Machine-learning estimates, not calculations

Q: What does ML-estimated r2SCAN+rVV10 give for an InVO₄(010)/Ca₃SiO(110) stack?
A: The work of separation per unit area is 2.1 J/m2.

Task: estimate the ML-estimated r2SCAN+rVV10 result for a ThCl₄(101)/SrS₂(112) stack.
Answer: work of separation per unit area 0.71 J/m2